Machine-learning estimates, not calculations

surrogate r2SCAN+rVV10 run on hexagonal WC(11-20)/rhombohedral CaMgC2O6(21-34) stack (remark: this method failed a lab check: work of separation) finished: work of separation = 1.2 J m-2
surrogate r2SCAN+rVV10 run on orthorhombic TiGe2(001)/cubic ScRh3(111) stack finished: work of separation = 4.28 J m-2
surrogate r2SCAN+rVV10 run on cubic PtIn2(111)/cubic Cs(110) stack finished: work of separation = 0.77 J m-2
surrogate r2SCAN+rVV10 run on P-3m1 Ni2In3(01-11) on C2 Ni5Ge3(100) finished: work of separation = 2.6 J m-2
surrogate r2SCAN+rVV10 run on P6/mmm CoSn(10-10) on P63mc GaN(10-10) (remark: this method failed a lab check: work of separation) finished: work of separation = 1.88 J m-2
surrogate r2SCAN+rVV10 run on Mo(110) in contact with olivine-structured BeAl2O4(100) (remark: this method failed a lab check: a work of adhesion's change between two substrates) finished: work of separation = 1.91 J m-2
surrogate r2SCAN+rVV10 run on cubic Cu(111)/cubic V3Ge(111) stack finished: work of separation = 3.36 J m-2
surrogate r2SCAN+rVV10 run on cubic FeNi3(100)/rhombohedral PtTe(0001) stack finished: work of separation = 2.16 J m-2
surrogate r2SCAN+rVV10 run on F-43m AlAs(110) on R-3m RbHoSe2(0001) finished: work of separation = 0.16 J m-2
surrogate r2SCAN+rVV10 run on tetragonal TaNi2(110)/monoclinic Ni3Sn4(20-1) stack finished: work of separation = 3.24 J m-2
surrogate r2SCAN+rVV10 run on La(001) in contact with Ta-terminated 211 MAX-structured Ta2AlC(0001) (remark: this method has passed no lab check, and failed one on pairs that react) finished: work of separation = 2.9 J m-2
surrogate r2SCAN+rVV10 run on P-3m1 CaMg2Bi2(0001) on P212121 ZnO2H2(010) finished: work of separation = 1.53 J m-2
surrogate r2SCAN+rVV10 run on I4/mmm WSi2(001) on I-42m Cu2CdSnTe4(001) (remark: this method failed a lab check: work of separation) finished: work of separation = 1.23 J m-2
surrogate r2SCAN+rVV10 run on rhombohedral Pt3Te4(0001)/monoclinic LaNbO4(110) stack (remark: this method failed a lab check: work of separation) finished: work of separation = 0.48 J m-2
surrogate r2SCAN+rVV10 run on cubic Li(100)/cubic Co2FeAl(100) stack finished: work of separation = 2.55 J m-2
surrogate r2SCAN+rVV10 run on tetragonal In(101)/tetragonal Zr2Ni(110) stack finished: work of separation = 2.9 J m-2
surrogate r2SCAN+rVV10 run on P43212 SiO2(001) on P4/nmm BiOCl(001) finished: work of separation = 1.05 J m-2
surrogate r2SCAN+rVV10 run on monoclinic MoO2(010)/tetragonal Ba2ZnN2(001) stack (remark: this method failed a lab check: work of separation) finished: work of separation = 1.47 J m-2
surrogate r2SCAN+rVV10 run on orthorhombic LaRh(010)/orthorhombic YSi(010) stack finished: work of separation = 2.01 J m-2
surrogate r2SCAN+rVV10 run on hexagonal MoP(0001)/cubic AgBr(100) stack (remark: this method failed a lab check: work of separation) finished: work of separation = 2.05 J m-2
surrogate r2SCAN+rVV10 run on cubic Pd(100)/monoclinic Co2Al9(001) stack finished: work of separation = 4.88 J m-2
surrogate r2SCAN+rVV10 run on Fm-3m Cu(110) on I-42m Cu2CdSnS4(103) (remark: this method failed a lab check: work of separation) finished: work of separation = 1.77 J m-2
surrogate r2SCAN+rVV10 run on hexagonal YSi2(10-10)/trigonal CaZn2As2(10-11) stack (remark: this method failed a lab check: work of separation) finished: work of separation = 0.75 J m-2
surrogate r2SCAN+rVV10 run on P6/mmm TaB2(10-12) on Fd-3m ZrW2(110) finished: work of separation = 4.55 J m-2